Surrogate-model predictions

## hexagonal La2O3 [P-3m1, #164], V_La–C_La
surrogate HSE06 hybrid DFT results
binding energy for C_La[+1] + V_La[-3] ⇌ (C_La-V_La)[-2] (> 0 is attractive): 0.92 eV

## rhombohedral LaAlO3 [R-3c, #167], Cl_i–Br_O
ML-predicted HSE06 hybrid DFT results
binding energy for E_F at the CBM (> 0 is attractive): 0.56 eV

## cubic diamond (C), Cu_i–N_C
surrogate HSE06 hybrid DFT results
remark: shallow levels aren't counted
E_CBM - E(0/+1): 3.5 eV

## MgO [Fm-3m], N on O's site next to interstitial Cu
ML-predicted HSE06 hybrid DFT results
binding energy for neutral pair from neutral constituents (> 0 is attractive): 4.77 eV

## monoclinic ZrO2, S_O–O_Zr
ML-predicted HSE06 hybrid DFT results
remark: shallow levels aren't counted
E_CBM - E(+2/+4): 3.53 eV

## cassiterite (SnO2), As_Sn–Al_Sn
estimated HSE06 hybrid DFT results
remark: shallow levels aren't counted
E_CBM - E(+1/+2): 2.79 eV

## monoclinic ordered Hf0.5Zr0.5O2 [Pc, #7], F_i–Ba_Hf, ordered alloy
estimated HSE06 hybrid DFT results
binding energy for Ba_Hf[-2] + F_i[-1] ⇌ (Ba_Hf-F_i)[-3] (> 0 is attractive): 0.56 eV

## monoclinic HfO2 [P2_1/c, #14], K_i–N_O
ML-predicted HSE06 hybrid DFT results
binding energy for neutral pair from neutral constituents (> 0 is attractive): 4.36 eV

## h-BN, Ti_B–Be_B
surrogate HSE06 hybrid DFT results
binding energy for neutral pair from neutral constituents (> 0 is attractive): 3.53 eV

## θ-Al2O3, Be_i–Zr_Al
surrogate HSE06 hybrid DFT results
binding energy for neutral pair from neutral constituents (> 0 is attractive): 1.04 eV

## Cu2O [Pn-3m], Sn migration by the interstitial mechanism, cuprite, charge +2
ML-estimated r2SCAN meta-GGA results
migration barrier: 0.77 eV

## α-quartz SiO2 [P3221], I on O's site next to Sn on Si's site
surrogate HSE06 hybrid DFT results
remark: shallow levels aren't counted
E(+1/+2) - E_VBM: 0.63 eV

## cubic ZnTe [F-43m, #216], Fe_i diffusion, zinc-blende, singly positive
estimated r2SCAN meta-GGA results
migration barrier: 0.44 eV

## 4H-SiC, Na_i–Mg_Si
estimated HSE06 hybrid DFT results
binding energy for Mg_Si[-2] + Na_i[+1] ⇌ (Mg_Si-Na_i)[-1] (> 0 is attractive): 1.38 eV

## Si2N2O [Cmc21], C migration by the interstitial mechanism, orthorhombic, charge +2
ML-estimated HSE06 hybrid DFT results
migration barrier: 1.51 eV

## zinc-blende GaAs [F-43m, #216], K_i–V_Ga
ML-HSE06 hybrid DFT results
binding energy for V_Ga[-1] + K_i[+1] ⇌ (V_Ga-K_i)[0] (> 0 is attractive): 0.76 eV

## cubic In2O3, W_In–Ti_In
ML-HSE06 hybrid DFT results
remark: shallow levels aren't counted
E(+3/+4) - E_VBM: 2.37 eV

## cubic Si [Fd-3m, #227], Ta_i diffusion, diamond-cubic, singly negative
ML-predicted HSE06 hybrid DFT results
migration barrier: 2.33 eV

## ZrSiO4 [I41/amd], Al on Zr's site next to B on Si's site
surrogate HSE06 hybrid DFT results
binding energy for Al_Zr[-1] + B_Si[-1] ⇌ (Al_Zr-B_Si)[-2] (> 0 is attractive): -0.31 eV

## TiO2 [P42/mnm], Mo migration by the interstitial mechanism, rutile, charge +6
estimated HSE06 hybrid DFT results
migration barrier: 1.33 eV

## cubic Sc2O3 [Ia-3, #206], Co_i diffusion, bixbyite, triply positive
surrogate r2SCAN meta-GGA results
migration barrier: 2.09 eV

## CaF2 [Fm-3m], Ga on Ca's site next to Hf on Ca's site
surrogate HSE06 hybrid DFT results
remark: shallow levels aren't counted
E(0/+1) - E_VBM: 7.71 eV

## hexagonal AlN [P6_3mc, #186], B_i diffusion, wurtzite, singly positive
ML-estimated r2SCAN meta-GGA results
migration barrier: 1.19 eV

## cubic AlAs [F-43m, #216], Sb_i diffusion, zinc-blende, singly negative
ML-HSE06 hybrid DFT results
migration barrier: 0.96 eV